Rough figures, taken from calculations and perturbed at random

approximate r²SCAN gives Si-vacancy-assisted migration of Si-site Ga in 4H-SiC (2- charge state, unpaired electrons: 3) (remark: The lowest form has the vacancy as far from the guest as the definition allows, so they may repel, and be kept together only by the definition; At the lowest form or the saddle a carrier is only weakly bound, and spreads over much of the supercell; If the spin changes on the way, to 1 unpaired electrons, the barrier in r2SCAN could be as low as 3.64 eV; If the spin changes on the way, to 1 unpaired electrons, the barrier in HSE06 could be as low as 3.52 eV) a migration energy barrier E<sub>m</sub> parallel to the (0 0 1) plane of 3.37 eV.
approximate HSE predicts that a complex of an Y atom occupying an Al lattice site and a C atom occupying an Al lattice site (Y<sub>Al</sub>–C<sub>Al</sub>) in sapphire (Al<sub>2</sub>O<sub>3</sub>) has a complex binding energy (neutral defects, positive if bound) of 0.59 eV.
approximate HSE predicts that S on O's site next to Zr on Hf's site in monoclinic HfO2 [P21/c] has a complex binding energy (S<sub>O</sub><sup>+2</sup> + Zr<sub>Hf</sub><sup>0</sup> → (S<sub>O</sub>-Zr<sub>Hf</sub>)<sup>+2</sup>, positive if bound) of 0.21 eV.
approximate r²SCAN gives migration of the H interstitial in MgO (1+ charge state) a 3D migration energy barrier E<sub>m</sub> of 0.74 eV.
approximate HSE predicts that a complex of a Ta atom occupying a Hf lattice site and a Sc atom occupying a Hf lattice site (Ta<sub>Hf</sub>–Sc<sub>Hf</sub>) in ordered Hf<sub>0.5</sub>Zr<sub>0.5</sub>O<sub>2</sub> [Pc] (an ordered alloy) (remark: some electrons of Sc_Hf–Ta_Hf(-4) may be the host's own; some electrons of Sc_Hf–Ta_Hf(-5) may be the host's own) has a (-4/-5) thermodynamic transition level above the valence band edge of 5.22 eV.
approximate HSE predicts that As on Si's site next to interstitial O in α-quartz SiO2 [P3221] has a complex binding energy (p-type limit, E<sub>F</sub> = E<sub>v</sub>, positive if bound) of -0.97 eV.
approximate HSE gives a complex of the C interstitial and a Sn substitutional (C<sub>i</sub>–Sn<sub>Si</sub>) in Si a (+1/0) thermodynamic transition level above the valence band edge of -0.13 eV.
approximate HSE gives a complex of the F interstitial and a B atom occupying a Ge lattice site (F<sub>i</sub>–B<sub>Ge</sub>) in zinc blende Si<sub>0.5</sub>Ge<sub>0.5</sub> (an ordered alloy) (remark: B_Ge–F_i(0) can rearrange into a lower defect; B_Ge–F_i can rearrange into a lower defect; F_i(+1) can rearrange into a lower defect; F_i can rearrange into a lower defect) a complex binding energy (B<sub>Ge</sub><sup>-1</sup> + F<sub>i</sub><sup>+1</sup> → (B<sub>Ge</sub>-F<sub>i</sub>)<sup>0</sup>, positive if bound) of 0.47 eV.